Estimated by a model fitted to DFT

We ran surrogate HSE06 on a nearest-neighbor pair of interstitial O and a Co interstitial in diamond cubic Si (Fd-3m) and found that its neutral binding energy is 0.39 eV.
When a complex of Li in place of one Si atom and a missing O atom in quartz (SiO2) (P3221) is calculated with surrogate HSE06, the binding energy for all-neutral constituents is 4.93 eV.
When Ta on Hf's site next to interstitial Li in monoclinic HfO2 (P21/c) is calculated with ML-estimated HSE06, the reaction energy gain for Ta_Hf(0) + Li_i(+1) → Ta_Hf–Li_i(+1) is 0.18 eV.
We ran ML-estimated HSE06 on the first-neighbour pair formed by O substituting for C and F on the C sublattice in 4H-SiC and found that its reaction energy gain for F_C(0) + O_C(0) → F_C–O_C(0) is 1.57 eV.